These calculated values have been blurred a little, so none is exact.

The approximate r2SCAN meta-GGA data give the metastable (3+/2+) thermodynamic transition level above the valence band edge for an oxygen-on-carbon substitution paired with a sulfur-on-carbon substitution in 4H-silicon carbide as 0.45 eV.
Approximate r2SCAN meta-GGA puts the metastable (+/0) thermodynamic transition level above the valence band edge for a sulfur-on-carbon substitution paired with oxygen in an interstitial position in 4H-silicon carbide (P6_3mc) at 0.38 eV.
For a gallium-on-aluminum substitution paired with a hafnium-on-aluminum substitution in theta-aluminum oxide (C2/m), the approximate HSE06 hybrid DFT metastable (0/−) thermodynamic transition level above the valence band edge is 5.3 eV.
Next is C on N's site next to Ga on Al's site in wurtzite AlN (P63mc), where approximate HSE06 hybrid DFT puts the metastable (4+/3+) thermodynamic transition level above the valence band edge at 0.8 eV.
Estimated metastable (2−/3−) thermodynamic transition level above the valence band edge for a lanthanum-on-zirconium substitution paired with an oxygen vacancy in ordered Hf0.5Zr0.5O2 (Pc, an ordered alloy) (approximate HSE06 hybrid DFT): 5.34 eV.
Property: metastable (4+/3+) thermodynamic transition level above the valence band edge; system: a carbon-on-oxygen substitution paired with a magnesium-on-hafnium substitution in ordered Hf0.5Zr0.5O2 (Pc, an ordered alloy) (remark: the host may rearrange around C_O–Mg_Hf(+4); C_O–Mg_Hf(+4) may not be converged); approximate HSE06 hybrid DFT value: about 3.15 eV.
The short answer is that the approximate PBE0 metastable (+/0) thermodynamic transition level above the valence band edge for a nitrogen-on-oxygen substitution paired with a zirconium-on-indium substitution in cubic indium(III) oxide is about 1.9 eV.
